a-Lu$_{0.9}$Ca$_{0.1}$O$_{1.45}$ on top of GaN by ML-r2SCAN with hybrid band edges (remark: a learned potential made the glass; this method failed a lab check) → electron injection barrier 1.33 eV
a-Be$_{0.5}$Al$_{0.5}$O$_{0.76}$N$_{0.33}$ on top of GaN by ML-r2SCAN with hybrid band edges (remark: a learned potential made the glass; this method failed a lab check) → electron injection barrier 2.30 eV
amorphous Si2Ta2O9 on Si3Ge by ML-r2SCAN with hybrid band edges (remark: a learned potential made the glass; this method failed a lab check) → electron injection barrier 1.23 eV
a-Fe$_{0.6}$Ti$_{0.4}$S$_{1.7}$ on top of GaN by ML-r2SCAN with hybrid band edges (remark: a learned potential made the glass; this method failed a lab check) → electron injection barrier 0.83 eV